Estimates for ideal, clean interfaces

Compound  Method  Remark  Ideal work of separation [J/m²]
hexagonal WN(0001)/tetragonal NbP(103)  ML-estimated r²SCAN+rVV10  -  4.56
P63/mmc Hf3Al3C5(0001) on Im-3m Na(100)  ML-estimated r²SCAN+rVV10  -  0.95
Fm-3m SrS(100) on Pmc21 InGaN2(100) [wurtzite (11-20)]  ML-estimated r²SCAN+rVV10  -  0.78
cubic BaMoO3(110)/orthorhombic LaFeO3(100)  ML-estimated r²SCAN+rVV10  this method failed a lab check: work of separation  3.01
tetragonal Nb3B2(100)/rhombohedral CuInO2(01-12)  ML-estimated r²SCAN+rVV10  this method failed a lab check: work of separation  3.1
Ruddlesden-Popper Ba2ZrS4(001)/tetragonal RuIn3(001)  ML-estimated r²SCAN+rVV10  -  0.8
tetragonal CuAl2(101)/tetragonal MoO2(100)  ML-estimated r²SCAN+rVV10  -  1.85
Pnma TiB(101) on Pm-3n Nb3Te(110)  ML-estimated r²SCAN+rVV10  -  4.88
P4/mmm PdHg(101) on R-3c TeO3(10-11)  ML-estimated r²SCAN+rVV10  this method failed a lab check: work of separation  1.56
cubic TiIr3(111)/β-TeO3(0001)  ML-estimated r²SCAN+rVV10  this method failed a lab check: work of separation  4.72
cubic LaPd3(100)/cubic HfC(100)  ML-estimated r²SCAN+rVV10  -  2.82
tetragonal LaOF(100)/monoclinic Al2O3(100)  ML-estimated r²SCAN+rVV10  -  1.01
orthorhombic HfSi(110)/orthorhombic MgSiN2(010)  ML-estimated r²SCAN+rVV10  this method failed a lab check: work of separation  1.69
hexagonal Ti(0001)/CsCl-type TbZn(110)  ML-estimated r²SCAN+rVV10  -  3.1
cubic Cu3NbSe4(110)/rhombohedral Ga7Te10(01-12)  ML-estimated r²SCAN+rVV10  -  0.6
hexagonal NbB2(0001)/cubic AlP(110)  ML-estimated r²SCAN+rVV10  this method failed a lab check: work of separation  3.09
hexagonal TiSe(10-10)/cubic SrMg(100)  ML-estimated r²SCAN+rVV10  -  1.33
Mo2B(101) (CuAl2 type)–Hf(0001) interface  ML-estimated r²SCAN+rVV10  this method has passed no lab check, and failed one on pairs that react  4.85
tetragonal TmOI(001)/trigonal Pr2O3(0001)  ML-estimated r²SCAN+rVV10  -  0.72
Pm-3m ScAl3(111) on Fm-3m Li2S(110)  ML-estimated r²SCAN+rVV10  this method failed a lab check: work of separation  0.72
I4/m Ba2CaWO6(001) on R-3m KDyS2(10-14)  ML-estimated r²SCAN+rVV10  -  1.2
rhombohedral RbTbS2(10-14)/hexagonal PbI2(0001)  ML-estimated r²SCAN+rVV10  -  0.24
hexagonal PbI2(0001) [4H polytype]/ε-GaSe(0001)  ML-estimated r²SCAN+rVV10  -  0.19
tetragonal CrO2(110)/hexagonal Co(10-10)  ML-estimated r²SCAN+rVV10  -  1.8
Pbca ZnSb(010) on P-3m1 Pr2O2Se(01-11)  ML-estimated r²SCAN+rVV10  -  0.63
α-Li3N(11-20)/wurtz-stannite Cu2CdSiSe4(010)  ML-estimated r²SCAN+rVV10  -  1.4
cubic Cu3Au(110)/eulytite-type Bi4Ge3O12(110)  ML-estimated r²SCAN+rVV10  this method failed a lab check: work of separation  1.44
hexagonal Ta3AlC2(0001)/WC-type MoP(0001)  ML-estimated r²SCAN+rVV10  -  6.34
cubic Pd3Sn(111)/tetragonal TiAlN2(001) [rock salt (100)]  ML-estimated r²SCAN+rVV10  -  2.33
Pm-3m LaPb3(100) on Cmcm TlI(001)  ML-estimated r²SCAN+rVV10  this method failed a lab check: work of separation  0.7
orthorhombic ZrGe2(010)/tetragonal BaTiO3(100)  ML-estimated r²SCAN+rVV10  this method failed a lab check: work of separation  1.9
cubic BaNbO3(110)/hexagonal Zr5Si3(10-10)  ML-estimated r²SCAN+rVV10  -  2.41